The following values are all machine-learning estimates of the named functional's results, rather than calculations or measurements. Some random noise has been added.

Q: What is the ML-r2SCAN energy of segregation (dopant at the optimal interface site minus dopant in the semiconductor) for an interface between amorphous La2O3 and Ge(001) containing the Nb interstitial (remark: an idealized interface; a learned potential made the glass)? A: -5.6 eV.
The table lists the ML-r2SCAN minimum segregation energy (interface minus semiconductor interior, at the most favourable site) for substitutional Ga at the buried interface of K-covered Si(001) (remark: an idealized interface) as about -0.81 eV.
For the segregation energy (minimum dopant energy over interface sites minus its energy within the semiconductor) for the BaSi6 (relaxed from COD 8103027)/Si(001) heterointerface hosting the Sb-on-Si substitution (remark: an idealized interface), the ML-r2SCAN value is about -1.5 eV.
According to ML-r2SCAN, the interfacial dopant segregation energy for the Mo_i defect placed at the LaCu2-on-Si(111) interface (remark: an idealized interface) equals -1.83 eV.
If you need the interfacial dopant segregation energy for one P atom in place of a host Si atom located at the Si(001)/Zr3In boundary (remark: an idealized interface), ML-r2SCAN gives -1.1 eV.
For Be at a site normally held by Ge at the interface between Pd and Ge(001) (remark: an idealized interface), the segregation energy per dopant atom at the ML-r2SCAN level of theory is -0.9 eV.
Within ML-r2SCAN, the bulk-to-interface segregation energy for Al on a host lattice site at the SiGe(001) face beneath a layer of TaSn2 (remark: an idealized interface) comes to about -0.6 eV.
Density functional theory with ML-r2SCAN puts the segregation energy for a single Mo interstitial at the interface of BaSi6 (relaxed from COD 8103027) on Si(001) (remark: an idealized interface) at about -0.97 eV.
ML-r2SCAN puts the energy of segregation (dopant at the optimal interface site minus dopant in the semiconductor) for the La/Si(111) interface with Cr at an interstitial site (remark: an idealized interface) at -1.1 eV.
The table lists the ML-r2SCAN bulk-to-interface segregation energy for P on a host lattice site at the interface of ScGa2 (relaxed from COD 1523235) on Si(001) (remark: an idealized interface) as -0.4 eV.
We consider one Mn atom in an interstitial position located at the Ge(001)/CoSi boundary (remark: an idealized interface), for which the ML-r2SCAN energy of segregation (dopant at the optimal interface site minus dopant in the semiconductor) is about -2.88 eV.
The ML-r2SCAN functional places the segregation energy (energy change on moving the dopant from inside the semiconductor to its most stable interface site) for N occupying one Si site at the Ni (fcc)/Si(001) interface (remark: an idealized interface) at -2.5 eV.
ML-r2SCAN segregation energy (minimum dopant energy over interface sites minus its energy within the semiconductor) for substitutional Zn at the TaC/Si(001) interface (remark: an idealized interface): about -2.1 eV.
Within ML-r2SCAN, the segregation energy per atom (most stable interface position minus a position inside the semiconductor) for one Mg atom in place of a host Si atom at the W (bcc)/Si(110) interface (remark: an idealized interface) comes to -2.11 eV.
Next is the amorphous Al0.6Nd0.4O1.5/Si(001) heterointerface hosting the C_i defect (remark: an idealized interface; a learned potential made the glass), where ML-r2SCAN puts the interface segregation energy (lowest-energy interface site minus semiconductor bulk site) at -2.1 eV.
In this work, the bulk-to-interface segregation energy for Co at an interstitial site at the interface of Mo (bcc) on Ge(001) (remark: an idealized interface) at the ML-r2SCAN level is -2.72 eV.
For Sb occupying one Si site at the interface of SiGe(001) with an overlayer of YSi (remark: an idealized interface), the interface segregation energy (lowest-energy interface site minus semiconductor bulk site) at the ML-r2SCAN level of theory is -1.01 eV.
